Estimates for ideal, clean interfaces

1. film of WTe$_{2}$ (001) on Cu$_{3}$Al (021): ML-r²SCAN+rVV10 work of separation (WoS) 0.8 J/m^2
2. film of YCu$_{5}$ (10-10) on InF$_{3}$ (10-14): ML-r²SCAN+rVV10 (remark: this method failed a lab check: work of separation) work of separation (WoS) 3.5 J/m^2
3. film of Co$_{2}$MnSi (111) on Cs$_{2}$TeBr$_{6}$ (111): ML-r²SCAN+rVV10 (remark: this method failed a lab check: work of separation) work of separation (WoS) 1.1 J/m^2
4. film of Mo$_{3}$Ge (100) on Os (10-11): ML-r²SCAN+rVV10 work of separation (WoS) 5.4 J/m^2
5. film of tetragonal BaTiO$_{3}$ (100) on KNbO$_{3}$ (100): ML-r²SCAN+rVV10 work of separation (WoS) 1.1 J/m^2
6. film of NbO (100) on PmPo (100): ML-r²SCAN+rVV10 work of separation (WoS) 1.9 J/m^2
7. Fm-3m Tl2PtCl6(111) on P63mc InN(0001)B: ML-r²SCAN+rVV10 work of separation (WoS) 0.8 J/m^2
8. Fm-3m Ac(111) on Pm-3m VRh3(111): ML-r²SCAN+rVV10 work of separation (WoS) 3.3 J/m^2